# Predictions of a model fitted to DFT for real and hypothetical materials

| compound | space group | method | abs. cross section per particle volume (small sphere in water, 700–1350 nm) [μm²/μm³] |
|---|---|---|---|
| MgIn₄Ni₃Pd₄Au₄ | F4̄3m, cubic | ML-DFT (r2SCAN) | 6.0 |
| LaCaGaN | P4/mmm | ML-DFT (r2SCAN) | 9 |
| Fe₁₂InGe₃ (iron indium germanide) | Pmmm, orthorhombic | ML-DFT (r2SCAN) | 5.2 |
| CaMgV2In2 | P-3m1 | ML-DFT (r2SCAN) | 4.5 |
| PtGaGe (platinum gallium germanide) | F4̄3m, cubic | ML-DFT (r2SCAN) | 5.4 |
| AsCa₃Mg₃ | Cmmm, orthorhombic | ML-DFT (r2SCAN) | 7.7 |
| intermetallic ScRhAgAl | F4̄3m, cubic | ML-DFT (r2SCAN) | 7.8 |
| intermetallic Au₅SnGa | P4/mmm, tetragonal | ML-DFT (r2SCAN) | 2.4 |
| Ca2Pt2In3 | C2/m | ML-DFT (r2SCAN) | 5.7 |
| La₄Bi₄Te₃ (lanthanum bismuth telluride) | R3̄m, rhombohedral | ML-r²SCAN+rVV10 | 6.9 |
| BaCaAg12 | P4/n | ML-DFT (r2SCAN) | 3.0 |
| intermetallic Ca₂Cu₇ | P3̄m1, trigonal | ML-DFT (r2SCAN) | 3.2 |
| NiSbAu5 | P4/mmm | ML-DFT (r2SCAN) | 3.9 |
| intermetallic HfIr₂Pt | P4/mmm, tetragonal | ML-DFT (r2SCAN) | 4.8 |
| intermetallic Sc₂Pt₄MnSn | Amm2, orthorhombic | ML-DFT (r2SCAN) | 4.9 |
| intermetallic InHf₃Co₂ | Pmc2₁, orthorhombic | ML-DFT (r2SCAN) | 4.5 |
| Ca₂Sc₆Zn₇Co₄Ge₁₂ | P3m1, trigonal | ML-DFT (r2SCAN) | 4.3 |
| CaAl6Zn2Sn4 | I4/mmm | ML-DFT (r2SCAN) | 2.3 |
| intermetallic Sr₆Ca₆Bi₃Rh₈ | Cmme, orthorhombic | ML-r²SCAN+rVV10 | 6.2 |
| intermetallic MgTi₆Pt | R3m, rhombohedral | ML-DFT (r2SCAN) | 4.0 |
| LuGa | Cmmm | ML-DFT (r2SCAN) | 5.9 |
| NbTi3Sb2As2 | P3m1 | ML-DFT (r2SCAN) | 5.3 |
| SrRh4Sn | F-43m | ML-DFT (r2SCAN) | 3.1 |
| intermetallic ScTiZn | Pnma, orthorhombic | ML-DFT (r2SCAN) | 4.7 |
| ZnGa₈Ni₄Ag₃Pt₂ | P4/mmm, tetragonal | ML-DFT (r2SCAN) | 4.5 |
| Ca₈Ti₂Al₂PtN₈ | R3̄m, rhombohedral | ML-r²SCAN+rVV10 | 10 |
| intermetallic Fe₄Rh₄Ir₅ | I4/m, tetragonal | ML-DFT (r2SCAN) | 2.2 |
| Hf₃N (hafnium nitride) | Pnma, orthorhombic | ML-DFT (r2SCAN) | 5.5 |
| Ti2Si3S | Cmcm | ML-r²SCAN+rVV10 | 4.4 |
| intermetallic Co₂Al₂Ga | Pbam, orthorhombic | ML-DFT (r2SCAN) | 7.1 |
| Sc3Zr2B3 | P63/mcm | ML-DFT (r2SCAN) | 6.0 |
| intermetallic PtCu₁₄Zn | Amm2, orthorhombic | ML-DFT (r2SCAN) | 2.8 |